To the reader: each result here is what a machine-learned model estimates the named functional would give, not a calculation or measurement. Some random noise has been added.

Surrogate r2SCAN+rVV10 predicts the separation energy per unit area (after relaxation, impurity kept on the side that minimizes the energy) for ZrN(110) coated with Mo(110), with 1/2 ML of B at the boundary (remark: this method has passed no lab check, and failed one on pairs that react) to be 4.4 J/m².
Next is an interstitial Hf atom held at a vacancy whose nearest neighbours include two As in diamond-cubic Ge (Fd-3m), where surrogate HSE puts the interstitial binding energy (relative to the existing neutral cluster and a distant neutral interstitial, positive if bound) at about 2.7 eV.
The predicted solute segregation energy (energy with the dopant at its preferred interface site less that with it in the semiconductor) for the Ga-on-Si substitution in the interfacial region of amorphous HfSiO₄/Si(001) (remark: an idealized interface; a learned potential made the glass), using surrogate r²SCAN, is about -0.1 eV.
For the Bi(0001)/NbO(110) interface with Cl at 10.0 atoms per nm² (remark: not checked against measurements), surrogate r²SCAN gives the relaxed work of separation as 0.2 J/m².
We report the surrogate HSE association energy (neutral defects, energy released on pairing) for As on Sb's site next to interstitial Co in zinc-blende GaSb (F-43m) as 0.56 eV.
Turning to a film of Co(0001) on WO₃(001) with F at 3.7 atoms per nm² at the interface (remark: this method failed a lab check: a work of adhesion's change between two substrates), the surrogate r2SCAN+rVV10 film-substrate work of separation (including relaxation, with the impurity remaining on the surface where it is more stable) amounts to about 1.0 J/m².
The table lists the surrogate r²SCAN segregation energy per dopant atom for an interface between amorphous Nb₀.₉Ti₀.₁O₂.₄₅ and SiGe(001) containing an interstitial Hf atom (remark: an idealized interface; a learned potential made the glass) as -5.70 eV.
Surrogate HSE puts the pairing energy for neutral defects (positive if bound) for Cl on O's site next to interstitial Ag in rutile SnO2 (P42/mnm) at about 0.1 eV.
Applied to Ni at an interstitial site in the interfacial region of amorphous Ti₀.₆Zn₀.₄O₁.₆/SiGe(001) (remark: an idealized interface; a learned potential made the glass), surrogate r²SCAN gives the interfacial dopant segregation energy as -0.4 eV.
The short answer is that the surrogate HSE association energy (energy cost of separating the pair) for neutral pair from neutral constituents for Se on N's site next to interstitial vanadium in h-BN (P63/mmc) is 0.6 eV.
If you need the relaxed work of separation (impurity left on the energetically preferred surface) for the Pt₃Sn(111)/Pd-terminated PdCoO₂(0001) stack with 0.50 ML of C between the layers (remark: this method has passed no lab check, and failed one on pairs that react), surrogate r2SCAN+rVV10 gives about 3.4 J/m².
When Cu on Si's site next to Zr on Si's site in zinc-blende SiGe (F-43m, an ordered alloy) is treated with surrogate HSE, the binding energy of the complex (isolated defects minus complex) for neutral pair from neutral constituents is 0.64 eV.
In the case of the Pt₃Sn(111)/V-terminated VB₂(0001) interface after the addition of 0.19 ML of N (remark: not checked against measurements), the interfacial work of separation from surrogate r²SCAN is about 2.69 J/m².
In this work, the complex binding energy for neutral pair from neutral constituents (energy released on pairing) for the (Au_Si + C_Si) complex in elemental silicon at the surrogate HSE level is 0.2 eV.
The surrogate HSE result for the E_bind (positive = bound) for neutral defects of the germanium–scandium complex (Ge_Sn–Scᵢ) in cassiterite (stannic oxide) is 1.6 eV.
In surrogate HSE, the total cluster binding energy associated with the Mg2SnV complex in Ge (remark: all defects neutral) is 3.63 eV.
Note on the vacancy-centred ZnSn2V cluster in α-Ge: total binding energy (energy released on assembling the neutral cluster from isolated neutral defects) with surrogate HSE is 2.4 eV.
